crystal, functional, remark, n-type barrier height [eV]
1L-WSi2N4 contacted by cobalt disilicide (111), ML-r²SCAN+rVV10 with HSE06 band edges, this method failed a lab check, 1.93
1L-SnO contacted by tantalum nitride (100), ML-r²SCAN+rVV10 with HSE06 band edges, this method failed a lab check, 1.52